Ni2WO4(O2) [No. 60], (010) facet, from the bulk band edges by ML-HSE06 -> E_vac − E_VBM 8.05 eV
amorphous Ge22Se69Te9 by ML-r²SCAN+rVV10 (remark: a learned potential made the glass) -> formation energy E_f -0.11 eV/atom
NaNC [No. 194] by ML-r²SCAN -> isotopically pure average lattice thermal conductivity at 300 K (r2SCAN, BTE) 4.3 W m-1 K-1
BN [No. 194], Mg_{B} defect by ML-PBE0 (remark: further charges may be stable) -> transition level ε(0/+1) measured from the VBM 1.34 eV
Sc-Ta-Zn compound Sc4Ta3Zn [No. 194] by ML-r²SCAN -> shear modulus of elasticity 43.0 GPa
francium copper chloride (FrCu2Cl3) [No. 63] by ML-r²SCAN+rVV10 -> electron band mass 0.37 m_e
strontium yttrium aluminum carbide (Sr2YAl7C7) [No. 82], Al_{C} defect, optimal growth conditions for forming the defect by ML-r²SCAN with HSE06 band edges (remark: further charges may be stable) -> formation energy with the Fermi level at midgap 4.27 eV
VAu5BeSb3 [P4/m] by ML-r²SCAN (remark: without LO-TO splitting) -> highest optical phonon frequency at Γ 345 1/cm
MoBO3 [No. 167] by ML-r²SCAN -> electronic part of the relative permittivity (εel) 4.59
Mg-Fe-Pt compound MgFe3Pt4 [No. 47] by ML-r²SCAN -> estimated electronic band gap 0.00 eV
Mg4Te3S [P-4m2], at 300 K by ML-r²SCAN+rVV10 -> isotopically pure κph 8.9 W m-1 K-1
LiBaBeAlSe4 [No. 2] by ML-r²SCAN+rVV10 -> shear modulus of elasticity 21.4 GPa
Fm-3m TaC(100) on I-42d AgAlS2(103) by ML-r²SCAN+rVV10 (remark: this method failed a lab check) -> interface separation energy 1.11 J/m^2
ordered CaMg0.5Hg0.5S2 [No. 121] by ML-r²SCANh -> εs 8.9
Cu2TaAl [Cm], (010) surface by ML-r²SCAN -> workfunction 4.71 eV
Nd2S2Se [No. 164], neutral V_{Se} defect, at the Se-rich extreme by ML-r²SCAN -> defect formation enthalpy ΔHf 4.57 eV